Estimated by a model fitted to DFT

ML-estimated DFT-HSE06 gives F on O's site next to interstitial K in α-quartz SiO2 in P3221 a complex binding energy for neutral pair from neutral constituents (positive if bound) of 4.34 eV. estimated DFT-HSE06 predicts that the Sn–C complex (Sn_Si–C_O) in zircon (ZrSiO4) has a complex binding energy for C_O⁻¹ + Sn_Si⁰ ⇌ (C_O-Sn_Si)⁻¹ (positive if bound) of 0.76 eV. ML-estimated DFT-HSE06 gives the Cr–Te complex (Cr_i–Te_O) in monoclinic hafnium dioxide a complex binding energy for Te_O⁺⁴ + Cr_i⁺³ ⇌ (Te_O-Cr_i)⁺⁷ (positive if bound) of -1.75 eV. ML-estimated DFT-HSE06 gives P_i diffusion in zincblende cadmium(II) telluride (q = 0) a migration barrier of 0.63 eV. ML-predicted DFT-HSE06 gives the Ti–Ti complex (Ti_Si–Ti_Si) in beta-trisilicon tetranitride in P6_3/m, no. 176 a complex binding energy for Ti_Si⁻¹ + Ti_Si⁻¹ ⇌ (Ti_Si-Ti_Si)⁻² (positive if bound) of -0.24 eV. estimated DFT-r2SCAN predicts that V_O-mediated C_O diffusion in wurtzite beryllium monoxide (q = +2) has a migration barrier of 2.68 eV. ML-estimated DFT-HSE06 gives S on N's site next to interstitial Mn in BN in F-43m a complex binding energy for S_N⁺¹ + Mn_i⁰ ⇌ (S_N-Mn_i)⁺¹ (positive if bound) of 0.16 eV. ML-predicted DFT-HSE06 predicts that Cd on C's site next to interstitial F in 4H-SiC in P63mc (remark: shallow levels aren't counted) has an E_CBM - E(−1/+1) of 1.85 eV. ML-estimated DFT-r2SCAN gives Nb_i diffusion in ordered zincblende SiGe (q = 0) a migration barrier of 2.05 eV. ML-DFT-HSE06 predicts that P on C's site next to interstitial vanadium (V, which isn't a vacancy) in C in Fd-3m (remark: shallow levels aren't counted) has an E_CBM - E(+1/+2) of 3.12 eV. estimated DFT-r2SCAN predicts that Mo_i diffusion in wurtzite aluminium nitride (q = +3) has a migration barrier of 2.19 eV. surrogate DFT-HSE06 predicts that the Mn–Hf complex (Mn_i–Hf_Ga) in α-gallium mononitride (remark: shallow levels aren't counted) has an E_CBM - E(+2/+3) of 2.17 eV. surrogate DFT-r2SCAN gives Br migration by the interstitial mechanism in Cu2O in Pn-3m (cuprite, charge +1) a migration barrier of 0.35 eV. ML-predicted DFT-HSE06 gives Mg on Al's site next to Sr on Al's site in alpha-Al2O3 in R-3c a complex binding energy for neutral pair from neutral constituents (positive if bound) of 0.96 eV. estimated DFT-HSE06 predicts that Ta_i diffusion in zincblende gallium(III) antimonide (q = +1) has a migration barrier of 1.51 eV. estimated DFT-HSE06 gives the Cu–F complex (Cu_i–F_As) in zincblende gallium monoarsenide in F-43m, no. 216 (remark: shallow levels aren't counted) an E_CBM - E(−1/+1) of 0.43 eV. surrogate DFT-HSE06 predicts that the Cu–Ga complex (Cu_i–Ga_Hf) in hafnium zirconate in Pc, no. 7 (ordered alloy structure) has a complex binding energy for Ga_Hf⁻² + Cu_i⁻¹ ⇌ (Ga_Hf-Cu_i)⁻³ (positive if bound) of 0.58 eV. ML-DFT-HSE06 gives As on Ge's site next to interstitial Mn in diamond-cubic Ge in Fd-3m a complex binding energy for p-type limit, E_F = E_v (positive if bound) of -0.41 eV. surrogate DFT-HSE06 gives V_Zr-mediated Sb_Zr diffusion in monoclinic zirconium oxide (q = -3) a migration barrier of 2.85 eV. ML-estimated DFT-HSE06 predicts that As on Si's site next to interstitial Na in diamond cubic Si in Fd-3m has a complex binding energy for neutral pair from neutral constituents (positive if bound) of 0.09 eV. ML-estimated DFT-r2SCAN gives Fe_i diffusion in rhombohedral yttrium oxide fluoride (q = +2) a migration barrier of 2.08 eV. estimated DFT-HSE06 gives vanadium at an interstitial site neighboring H at an interstitial site in hafnium(IV) silicate in I4_1/amd, no. 141 (remark: shallow levels aren't counted) an E(+3/+4) - E_VBM of 2.07 eV. estimated DFT-HSE06 gives the Fe–Ga complex (Fe_i–Ga_Y) in C-type yttrium(III) oxide (remark: shallow levels aren't counted) an E_CBM - E(+2/+3) of 4.28 eV. ML-DFT-HSE06 gives P on O's site next to a vacancy of O in wurtzite ZnO in P63mc a complex binding energy for P_O⁺¹ + V_O⁺² ⇌ (P_O-V_O)⁺³ (positive if bound) of -0.38 eV. surrogate DFT-HSE06 gives the Ga–As complex (Ga_P–As_In) in zincblende indium monophosphide (remark: shallow levels aren't counted) a donor ionization energy (0/+1) of 0.92 eV. estimated DFT-r2SCAN predicts that W_i diffusion in zincblende zinc(II) sulfide (q = +4) has a migration barrier of 1.47 eV. ML-estimated DFT-r2SCAN gives Bi_i diffusion in zincblende zinc telluride (q = +1) a migration barrier of 0.86 eV. ML-predicted DFT-HSE06 gives the Na–N complex (Na_Ti–N_O) in rutile (titanium(IV) oxide) a complex binding energy for Fermi level at the host's own trapped hole's level (positive if bound) of 0.49 eV. ML-estimated DFT-r2SCAN gives Mn_i diffusion in tetragonal tin(II) oxide (q = +1) a migration barrier of 0.58 eV. ML-predicted DFT-HSE06 gives the Ga–Cu complex (Ga_i–Cu_i) in monoclinic gallia a complex binding energy for Fermi level at the host's own trapped hole's level (positive if bound) of -1.46 eV. ML-predicted DFT-r2SCAN gives Hf migration by the vacancy mechanism in BAs in F-43m (zinc-blende, on B's site, paired with a vacancy of B, charge -2) a migration barrier of 3.72 eV. ML-estimated DFT-HSE06 gives Ag_i diffusion in α-quartz germanium oxide (q = 0) a migration barrier of 0.18 eV.